Estimates, from a fitted model

# ML-estimated room-temperature thermal conductivity [W/(m K)]; ML-estimated highest optical phonon frequency [meV]; ML-estimated formation enthalpy [eV/atom]; ML-estimated atomic volume [Å³ per atom]; ML-estimated shear modulus [GPa]
Ag2TeCl6: 0.351 37.3 -0.66 25.7 7.1
LiY0.98Al0.02F4: 5.5 58.2 -4.06 11.92 35.1
CuSeS2: 2.36 51.7 -0.08 20.6 19.7
Na0.9K0.1BiTe2: 0.58 17.9 -0.53 32.7 16.0
Ca0.5Sr0.5F2: 4.36 43.7 -4.24 14.88 36.7
CuCr1.4Sn0.6S4: 1.39 47.7 -0.72 18.06 36.3
PAs5: 6.3 43.8 0.01 21.9 24.3
LiAg3S2: 0.51 43.0 -0.46 18.64 15.6
SrNd2MnN5: 3.05 101 -1.15 14.50 66
Hg0.1Zn0.9S: 3.35 42.8 -0.95 20.3 30.4
CeOAsSe2: 0.87 58.4 -1.74 22.0 25.9
Ce1.96Pr0.04Te4O11: 1.44 98.8 -2.06 15.64 28.5
monoclinic KGdW1.7Te0.3O8 (C2/c): 2.72 115 -2.58 13.51 36.7
Na2YLuF8: 3.42 55.8 -4.00 12.66 33.6
cubic BiNbCo (F-43m): 9.6 29.8 -0.05 18.47 57
Ca3SiBi: 1.25 35.0 -0.75 29.4 28.2
Na6La4Cu3O12: 3.26 73.5 -2.33 13.56 48.6
Ni0.04In1.96O3: 9.2 80.9 -1.89 12.81 64
TlB2PO6: 2.14 185 -2.34 12.47 27.8
Ca3.5Ce0.5Bi3: 1.05 25.3 -1.00 32.4 22.3
LiAlS2: 10.4 57.8 -1.50 19.69 23.4
orthorhombic CoBiSI2 (Cmcm): 0.71 43.7 -0.35 28.6 12.5
VFeBi: 8.1 31.4 0.02 17.59 46.8
Yb0.25Eu0.75P: 2.31 35.7 -1.42 24.3 36.5